Estimates, from a fitted model

For each compound: ML-estimated band gap [electron-volts]; ML-estimated characteristic Debye temperature [K]; ML-estimated atomic volume [Å³]
LaTbO3: 5.25 399 15.4
TeAsOs: 0.69 352 19.6
Be3Bi2: 0.22 233 18.7
Sr3InO3: 1.79 324 20
K2GeTe3: 1.15 140 37
Al3BiF12: 6.38 420 12.4
BaMgSO: 4.15 322 20
Cs2ZnGe3S7.92Se0.08: 3.23 204 28
CuInS0.1Se1.9: 0.99 225 24
Ni(ClO3)2: 4.60 310 13.4
HfPbSe3: 0.91 169 26
Bi12.5Sm0.73ReO25.27: 2.38 232 15.9
FeCu(PS3)2: 1.60 249 20
BiSbNdO4Cl: 2.18 296 16.9
YCuSO: 2.99 351 15.4
CuAsS3: 1.74 251 21